Estimated by a model fitted to DFT

Si-I, (Bi(Si)–O(Si)) defect complex | estimated HSE06 | association energy (positive means attraction) for neutral defects: 1.82 eV
alpha-Al2O3 in No. 167, (Sn(Al)–Ti(Al)) defect complex | estimated HSE06 | association energy (positive means attraction) for neutral defects: 0.56 eV
c-BN, (Nb(B)–Ni(B)) defect complex | ML-predicted HSE06 | association energy (positive means attraction) for (Nb(B)–Ni(B))⁻³ from Nb(B)⁻¹ + Ni(B)⁻²: 1.17 eV
2H-WS2, (As(S)–Na(i)) defect complex | ML-predicted HSE06 | association energy (positive means attraction) for (As(S)–Na(i))⁰ from As(S)⁻¹ + Na(i)⁺¹: 0.55 eV
2H-MoS2 in P63/mmc, Hf on Mo's site next to Re on Mo's site | ML-estimated HSE06 | association energy (positive means attraction) for (Hf(Mo)–Re(Mo))⁻¹ from Hf(Mo)⁻² + Re(Mo)⁺¹: 0.9 eV
ZB GaAs, (Cu(Ga)–W(Ga)) defect complex | surrogate HSE06 | association energy (positive means attraction) for neutral defects: 1.79 eV
CuAu-type In0.5Ga0.5As, (Mg(In)–Zn(Ga)) defect complex, an ordered alloy | ML-predicted HSE06 | association energy (positive means attraction) for (Mg(In)–Zn(Ga))⁻² from Mg(In)⁻¹ + Zn(Ga)⁻¹: -0.32 eV
InGaZnO4 (indium gallium zinc oxide) in No. 10, (P(Ga)–V(Ga)) defect complex, an ordered alloy | surrogate HSE06 | association energy (positive means attraction) for n-type limit, E_F = E_c: 2.35 eV
alpha-SnO, (Ge(Sn)–K(Sn)) defect complex | ML-HSE06 | association energy (positive means attraction) for E_F = E_v + E_g/2: 0.15 eV
Ge-I, In at a substitutional site adjacent to an interstitial vanadium atom | ML-estimated HSE06 | association energy (positive means attraction) for neutral defects: 1.2 eV
ferroelectric orthorhombic HfO2, (Ta(Hf)–W(Hf)) defect complex | estimated HSE06 | association energy (positive means attraction) for (Ta(Hf)–W(Hf))⁻⁵ from Ta(Hf)⁻² + W(Hf)⁻³: 0.1 eV
cubic Sc2O3, (Te(O)–Ti(Sc)) defect complex | ML-estimated HSE06 | association energy (positive means attraction) for (Te(O)–Ti(Sc))⁰ from Te(O)⁰ + Ti(Sc)⁰: 0.8 eV
α-quartz SiO2 in P3221, interstitial F next to interstitial N | ML-predicted HSE06 | association energy (positive means attraction) for (F(i)–N(i))⁰ from F(i)⁻¹ + N(i)⁺¹: 2.6 eV
zinc-blende InP, (Cu(i)–H(i)) defect complex | ML-HSE06 | association energy (positive means attraction) for (Cu(i)–H(i))⁰ from Cu(i)⁺¹ + H(i)⁻¹: 0.88 eV
wurtzite AlN in No. 186, (Ti(Al)–Ni(i)) defect complex | surrogate HSE06 | association energy (positive means attraction) for (Ti(Al)–Ni(i))⁺³ from Ti(Al)⁺¹ + Ni(i)⁺²: -1.28 eV
wurtzite GaN in No. 186, (Mg(Ga)–Fe(i)) defect complex | ML-HSE06 | association energy (positive means attraction) for E_F = E_v + E_g/2: 0.84 eV
C in Fd-3m, interstitial Cr next to interstitial Mn | ML-HSE06 | association energy (positive means attraction) for (Cr(i)–Mn(i))⁺¹ from Cr(i)⁺¹ + Mn(i)⁰: 3.03 eV
sinoite (Si2N2O), (P(Si)–Li(i)) defect complex | ML-predicted HSE06 | association energy (positive means attraction) for (P(Si)–Li(i))⁻² from P(Si)⁻¹ + Li(i)⁻¹: 1.91 eV
zinc-blende GaP, (Cu(Ga)–Sc(Ga)) defect complex | ML-predicted HSE06 | association energy (positive means attraction) for neutral defects: 0.1 eV
quartz-type GeO2, (La(Ge)–N(O)) defect complex | ML-HSE06 | association energy (positive means attraction) for neutral defects: 1.33 eV
rock-salt MgO, (Sr(Mg)–H(i)) defect complex | ML-estimated HSE06 | association energy (positive means attraction) for E_F = E_v + E_g/2: 0.21 eV
C-type Y2O3, (Si(Y)–Ta(Y)) defect complex | ML-HSE06 | association energy (positive means attraction) for (Si(Y)–Ta(Y))⁻² from Si(Y)⁻¹ + Ta(Y)⁻¹: 0.97 eV
rutile (TiO2), (C(O)–Ga(Ti)) defect complex | ML-HSE06 | association energy (positive means attraction) for (C(O)–Ga(Ti))⁺⁵ from C(O)⁺⁶ + Ga(Ti)⁻¹: 0.95 eV
tetragonal SrTiO3, (Fe(i)–N(i)) defect complex | ML-HSE06 | association energy (positive means attraction) for neutral defects: 1.4 eV